Estimated by a model fitted to DFT

NbSi2(0001)/Hf(0001) stack
functional: ML-r2SCAN+rVV10
ideal work of separation: 4.4 J m⁻²

I41/amd MoB(001) on P4/mmm MnPt(001)
functional: ML-r2SCAN+rVV10
ideal work of separation: 4.3 J m⁻²

Ba4Sb2O(101)/IrF3(01-12) stack
functional: ML-r2SCAN+rVV10
ideal work of separation: 1.9 J m⁻²

Ra(100)/hexagonal GaN(10-10) stack
functional: ML-r2SCAN+rVV10
remark: this method failed a lab check: work of separation
ideal work of separation: 1.5 J m⁻²

WP2(021)/Al(100) stack
functional: ML-r2SCAN+rVV10
ideal work of separation: 1.8 J m⁻²

Co2MnSn(111)/Ni3P(110) stack
functional: ML-r2SCAN+rVV10
ideal work of separation: 3.8 J m⁻²

PtCoO2(11-20)/Al(100) stack
functional: ML-r2SCAN+rVV10
ideal work of separation: 3.4 J m⁻²

CsGeI3(11-20)/MgO(100) stack
functional: ML-r2SCAN+rVV10
ideal work of separation: 0.2 J m⁻²

Nb3Pt(110)/Cu(110) stack
functional: ML-r2SCAN+rVV10
ideal work of separation: 4.4 J m⁻²

Fddd TiSi2(111) on Fm-3m Al(111)
functional: ML-r2SCAN+rVV10
ideal work of separation: 1.9 J m⁻²

RbCl(100)/InBr(010) stack
functional: ML-r2SCAN+rVV10
ideal work of separation: 0.3 J m⁻²

MoP(10-11)/ZrS3(001) stack
functional: ML-r2SCAN+rVV10
remark: this method failed a lab check: work of separation
ideal work of separation: 1.2 J m⁻²

Mg(0001)/InN(0001)B stack
functional: ML-r2SCAN+rVV10
remark: this method failed a lab check: work of separation
ideal work of separation: 2.4 J m⁻²

YAg(100)/LaMg3(100) stack
functional: ML-r2SCAN+rVV10
ideal work of separation: 2.3 J m⁻²

ZrRu(100)/Ba2ZrS4(001) stack
functional: ML-r2SCAN+rVV10
remark: this method failed a lab check: work of separation
ideal work of separation: 1.9 J m⁻²

NdSe(100)/CuAu(110) stack
functional: ML-r2SCAN+rVV10
ideal work of separation: 1.8 J m⁻²

R-3m KErS2(0001) on C2/c LaNbO4(22-1)
functional: ML-r2SCAN+rVV10
ideal work of separation: 0.3 J m⁻²

Pm-3m ScAl3(100) on P63/mmc Ti2InN(0001)
functional: ML-r2SCAN+rVV10
ideal work of separation: 3.9 J m⁻²

Nb3Ge(111)/GaGeTe(0001) stack
functional: ML-r2SCAN+rVV10
remark: this method failed a lab check: work of separation
ideal work of separation: 1.8 J m⁻²

PaAs2(001)/V8N(110) stack
functional: ML-r2SCAN+rVV10
ideal work of separation: 2.8 J m⁻²

TiC(001) (rock salt structure) with a K(110) overlayer
functional: ML-r2SCAN+rVV10
remark: this method has passed no lab check, and failed one on pairs that react
ideal work of separation: 0.7 J m⁻²

Lu2O3(110)/BeSe(110) stack
functional: ML-r2SCAN+rVV10
ideal work of separation: 1.9 J m⁻²

P4/mmm MnGa(001) on P42/nmc ZrO2(001)
functional: ML-r2SCAN+rVV10
remark: this method failed a lab check: work of separation
ideal work of separation: 1.8 J m⁻²

Pt3Ge(112)/CdP2(100) stack
functional: ML-r2SCAN+rVV10
remark: this method failed a lab check: work of separation
ideal work of separation: 1.8 J m⁻²

CoGa3(001)/Mg3Sb2(10-11) stack
functional: ML-r2SCAN+rVV10
remark: this method failed a lab check: work of separation
ideal work of separation: 1.3 J m⁻²

I-4 ZnAl2Se4(100) on Ibam SiS2(010)
functional: ML-r2SCAN+rVV10
ideal work of separation: 0.2 J m⁻²

Mo(100)/ZrNi3(0001) stack
functional: ML-r2SCAN+rVV10
ideal work of separation: 4.2 J m⁻²

HfC(100)/SnSe2(0001) stack
functional: ML-r2SCAN+rVV10
remark: this method failed a lab check: work of separation
ideal work of separation: 0.9 J m⁻²

P-6m2 LiPd(0001) on F-43m BeS(100)
functional: ML-r2SCAN+rVV10
remark: this method failed a lab check: work of separation
ideal work of separation: 1.4 J m⁻²

Pm-3m YAg(110) on P6/mmm TaB2(10-11)
functional: ML-r2SCAN+rVV10
ideal work of separation: 2.7 J m⁻²

Cu3NbSe4(100)/SrO2(001) stack
functional: ML-r2SCAN+rVV10
ideal work of separation: 0.6 J m⁻²

P6/mmm MgB2(0001) on P-6m2 WC(10-11)
functional: ML-r2SCAN+rVV10
ideal work of separation: 4.9 J m⁻²